# A fitted model's guesses for known or invented materials (not first-principles results)

ZrNbWN5 in P21/c by ML-DFT (r2SCAN) -> shear modulus 76 GPa